# Learned estimates of DFT results for possibly hypothetical materials (not first-principles results)

With ML-DFT (r2SCAN), we obtain for Mg₂C₃ (magnesium sesquicarbide) [C2/m] (temp. 300 K) a phonon thermal conductivity (κph) of 13.2 W/(m·K).